Calculated results with some random noise added

We ran approximate HSE06 on S on N's site next to interstitial F in wurtzite GaN (P63mc) (remark: F_i can rearrange into a lower defect) and found that its binding energy (positive if they attract) (S_N(+1) + F_i(-1) → S_N–F_i(0)) is 0.89 eV.

We ran approximate HSE06 on Si on C's site next to interstitial N in 4H-SiC (remark: Si_C–N_i can rearrange into a lower defect; N_i can rearrange into a lower defect) and found that its binding energy for E_F pinned at mid-gap is 1.27 eV.